formula & method & remark & hole barrier from the first layer into the second [eV] \\
\hline
PbZr0.25Ti0.75O3/KNbO3 on LaScO3(001) & an ML model of a dielectric-dependent hybrid + SOC & this method failed a lab check & 0.7 \\
junction between LaSc$_{0.25}$Ga$_{0.75}$O$_3$ and PbSnO$_3$ grown on K$_{0.5}$Ag$_{0.5}$Ta$_{0.75}$Sb$_{0.25}$O$_3$(001) & an ML model of a dielectric-dependent hybrid + SOC & this method failed a lab check & -0.6 \\
junction between β-Ga$_{1.75}$In$_{0.25}$O$_3$ and β-Ga$_{1.5}$In$_{0.5}$O$_3$ grown on β-Al$_{0.25}$In$_{0.5}$Ga$_{1.25}$O$_3$(001) & an ML model of a dielectric-dependent hybrid + SOC & this method failed a lab check & 0.0 \\
junction between PbGe$_{0.5}$Hf$_{0.5}$O$_3$ and YScO$_3$ grown on YScO$_3$(001) & an ML model of a dielectric-dependent hybrid + SOC & this method failed a lab check & 0.7 \\
junction between La$_{0.5}$Bi$_{0.5}$Al$_{0.75}$Sc$_{0.25}$O$_3$ and PbGe$_{0.5}$Hf$_{0.5}$O$_3$ grown on LaScO$_3$(001) & an ML model of a dielectric-dependent hybrid + SOC & this method failed a lab check & -0.5 \\
β-In0.5Ga1.5O3/β-Al0.75In0.25GaO3 on β-Ga2O3(001) & an ML model of a dielectric-dependent hybrid + SOC & this method failed a lab check & 0.2 \\
junction between LaScO$_3$ and SrSnO$_3$ grown on NaNbO$_3$(001) & an ML model of a dielectric-dependent hybrid + SOC & this method failed a lab check & 0.9 \\
junction between CaSnO$_3$ and Bi$_{0.5}$La$_{0.5}$InO$_3$ grown on SrTiO$_3$(001) & an ML model of a dielectric-dependent hybrid + SOC & this method failed a lab check & -1.6 \\
junction between LaY$_{0.5}$Al$_{0.5}$O$_3$ and Bi$_{0.5}$La$_{0.5}$ScO$_3$ grown on YScO$_3$(001) & an ML model of a dielectric-dependent hybrid + SOC & this method failed a lab check & -0.9 \\
junction between KNb$_{0.75}$Ta$_{0.25}$O$_3$ and PbSnO$_3$ grown on BiInO$_3$(001) & an ML model of a dielectric-dependent hybrid + SOC & this method failed a lab check & -0.2 \\
junction between β-Al$_{0.25}$In$_{0.25}$Ga$_{1.5}$O$_3$ and β-In$_{1.75}$Sc$_{0.25}$O$_3$ grown on β-Al$_{1.5}$Ga$_{0.5}$O$_3$($\bar{2}$01) & an ML model of a dielectric-dependent hybrid + SOC & this method failed a lab check & -0.5 \\
junction between β-In$_{0.5}$Al$_{1.5}$O$_3$ and β-In$_{0.25}$Al$_{0.75}$GaO$_3$ grown on β-In$_{0.25}$Ga$_{1.75}$O$_3$(010) & an ML model of a dielectric-dependent hybrid + SOC & this method failed a lab check & -0.3 \\
junction between La$_{0.5}$Bi$_{0.5}$Al$_{0.75}$Sc$_{0.25}$O$_3$ and NaNb$_{0.25}$Ta$_{0.75}$O$_3$ grown on KTaO$_3$(001) & an ML model of a dielectric-dependent hybrid + SOC & this method failed a lab check & 0.3 \\
junction between Pb$_{0.5}$Ba$_{0.5}$ZrO$_3$ and Sr$_{0.5}$Ba$_{0.5}$ZrO$_3$ grown on Ba$_{0.5}$Sr$_{0.5}$Hf$_{0.75}$Sn$_{0.25}$O$_3$(001) & an ML model of a dielectric-dependent hybrid + SOC & this method failed a lab check & 0.9 \\
junction between PbSn$_{0.25}$Hf$_{0.75}$O$_3$ and Ba$_{0.5}$Ca$_{0.5}$Hf$_{0.5}$Ti$_{0.5}$O$_3$ grown on PrScO$_3$(001) & an ML model of a dielectric-dependent hybrid + SOC & this method failed a lab check & 0.9 \\
junction between β-Ga$_{0.5}$Al$_{1.5}$O$_3$ and β-Ga$_{1.75}$In$_{0.25}$O$_3$ grown on β-Al$_{1.5}$Ga$_{0.5}$O$_3$(010) & an ML model of a dielectric-dependent hybrid + SOC & this method failed a lab check & -0.2 \\
junction between LaLu$_{0.5}$Al$_{0.5}$O$_3$ and KSb$_{0.75}$Ta$_{0.25}$O$_3$ grown on SrTiO$_3$(001) & an ML model of a dielectric-dependent hybrid + SOC & this method failed a lab check & 0.9 \\
junction between Ag$_{0.5}$K$_{0.5}$NbO$_3$ and SrHfO$_3$ grown on SrTiO$_3$(001) & an ML model of a dielectric-dependent hybrid + SOC & this method failed a lab check & 0.8 \\
LaAl0.75Lu0.25O3/BaHf0.25Ge0.75O3 on NaSbO3(001) & an ML model of a dielectric-dependent hybrid + SOC & this method failed a lab check & 0.5 \\
junction between AgNb$_{0.75}$Ta$_{0.25}$O$_3$ and KNb$_{0.5}$Ta$_{0.5}$O$_3$ grown on BiScO$_3$(001) & an ML model of a dielectric-dependent hybrid + SOC & this method failed a lab check & 0.6 \\
BiAl0.25Sc0.75O3/PbHf0.5Ti0.5O3 on PrScO3(001) & an ML model of a dielectric-dependent hybrid + SOC & this method failed a lab check & -0.2 \\
junction between PbTiO$_3$ and KNb$_{0.5}$Ta$_{0.5}$O$_3$ grown on AgNbO$_3$(001) & an ML model of a dielectric-dependent hybrid + SOC & this method failed a lab check & 1.2 \\
junction between β-Ga$_{1.5}$Al$_{0.5}$O$_3$ and β-Al$_{0.25}$In$_{0.25}$Ga$_{1.5}$O$_3$ grown on β-AlGaO$_3$(001) & an ML model of a dielectric-dependent hybrid + SOC & this method failed a lab check & -0.1 \\
junction between YLu$_{0.75}$Ga$_{0.25}$O$_3$ and AgTaO$_3$ grown on SrTiO$_3$(001) & an ML model of a dielectric-dependent hybrid + SOC & this method failed a lab check & -0.2 \\